# Learned estimates of DFT results for known or invented materials

1. monoclinic CuNiAs$_{2}$O$_{7}$ in P2$_{1}$/c: ML-r2SCAN valence-band hole effective mass 15.1 m₀
2. hexagonal Nb$_{2}$NiCu$_{3}$ in P6$_{3}$/mmc: ML-r2SCAN incompressibility 190 GPa
3. amorphous Ba$_{0.6}$Ti$_{0.4}$O$_{1.4}$/4H-SiC heterojunction: ML-r²SCAN with hybrid band edges (remark: a learned potential made the glass; this method failed a lab check) conduction band offset (CBO, Ba$_{0.6}$Ti$_{0.4}$O$_{1.4}$ minus 4H-SiC) 0.32 eV
4. Y3Mg2As3O14 in R-3m: ML-r2SCAN valence-band hole effective mass 2.80 m₀
5. RhCuW2O8 in P2/c: ML-r2SCAN high-frequency dielectric constant ε$_{∞}$ (r2SCAN) 9.6
6. Sc2VNb3Os2 in R-3m, (01-11) surface: ML-r2SCAN surface energy per unit area 2.31 J m⁻²
7. YBiSc2S6 in R3: ML-r2SCAN ε$_{∞}$ 7.77
8. cubic Rb$_{8}$La$_{3}$Cu$_{3}$Sb$_{4}$As$_{6}$ in I2$_{1}$3: ML-r²SCAN+rVV10 estimated bandgap 1.01 eV